Surrogate-model predictions

Q: What does estimated r2SCAN+rVV10 give for Pm3̄m Pd₃Sn(111) with a Fd3̄m ScNi₂(111) overlayer?
A: The ideal work of separation is 3.46 J/m2.

Q: What does estimated r2SCAN+rVV10 give for P3̄m1 CaZn₂As₂(0001) with a P4̄2₁m BaSe₃(100) overlayer?
A: The ideal work of separation is 0.57 J/m2.

Q: What does estimated r2SCAN+rVV10 give for Ca(111) in contact with Si-ended X1 oxyorthosilicate-type La₂SiO₅(010) (remark: this method failed a lab check: a work of adhesion's change between two substrates)?
A: The ideal work of separation is 1.01 J/m2.

Task: estimate the estimated r2SCAN+rVV10 result for Pm-3m HfIr3(111) on C2/m TaSb2(10-1).
Answer: ideal work of separation 2.48 J/m2

Task: estimate the estimated r2SCAN+rVV10 result for Pm3̄m LaPd₃(110) with an I4₁/amd Sn(100) overlayer.
Answer: ideal work of separation 2.57 J/m2

Task: estimate the estimated r2SCAN+rVV10 result for I-42d CuAlTe2(110) on R-3m Cs2O(0001).
Answer: ideal work of separation 0.33 J/m2

Q: What does estimated r2SCAN+rVV10 give for Fm3̄m Ni(100) with a P6₃/mmc Co(101̄0) overlayer?
A: The ideal work of separation is 4.45 J/m2.

Task: estimate the estimated r2SCAN+rVV10 result for Fm3̄m CoSi₂(110) with a Fdd2 Y₃Ge₅(010) overlayer.
Answer: ideal work of separation 2.18 J/m2

Q: What does estimated r2SCAN+rVV10 give for Pm3̄m TmMg(100) with a P6₃/mmc Ta₂GaC(0001) overlayer?
A: The ideal work of separation is 3.37 J/m2.

Q: What does estimated r2SCAN+rVV10 give for Fm3̄m Ag(110) with a P4/nmm PaAs₂(001) overlayer?
A: The ideal work of separation is 1.51 J/m2.

Q: What does estimated r2SCAN+rVV10 give for I4/mcm TiSb2(110) on Cmcm CrB(010)?
A: The ideal work of separation is 3.35 J/m2.

Task: estimate the estimated r2SCAN+rVV10 result for Pm3̄m BaSnO₃(100) with a Pm3̄m NbO(100) overlayer (remark: this method failed a lab check: work of separation).
Answer: ideal work of separation 4 J/m2